Formula & Space group & Theory & Ideal solar cell efficiency for a 0.5 μm thick absorber with direct absorption only [%] \\
\hline
AgTaAs₂O₈ & P3̄ & ML-r2SCAN shifted to the HSE06 gap & 0 \\
KGeSbF₆ & P3 & ML-r2SCAN+rVV10 shifted to the HSE06 gap & 0 \\
TiNi₂Si₂O₈ & C2/m & ML-r2SCAN+U shifted to the HSE06 gap & 0 \\
Cd3(AsO4)2 & P-1 & ML-r2SCAN shifted to the HSE06 gap & 0 \\
LiInSe₂O₆ & Pnma & ML-r2SCAN shifted to the HSE06 gap & 0 \\
ZnAlGaSe2S2 & C2 & ML-r2SCAN shifted to the HSE06 gap & 2 \\
InSiS₃ & P3̄1m & ML-r2SCAN+rVV10 shifted to the HSE06 gap & 5 \\
Y₂RbCl₇ & Cmmm & ML-r2SCAN+rVV10 shifted to the HSE06 gap & 0 \\